Properties predicted by machine learning for real and hypothetical materials (not simulated directly):

When the interface between ScPd3 and AlGaAs2 (110) is calculated with ML-r2SCAN, the interface energy is 0.42 J/m².

We ran ML-r²SCAN+rVV10 on cubic Co2MnSi (111) on tetragonal ZrO2 (100) (remark: this method failed a lab check) and found that its work of separation is 2.30 J/m².